TaAl6In3Ru2Rh4 (space group P4/mmm) by ML-r2SCAN meta-GGA => intraband plasma frequency 3.80 eV
Y4CoV3O12 (space group P-1) by ML-r²SCAN+U => mh 8.2 m_e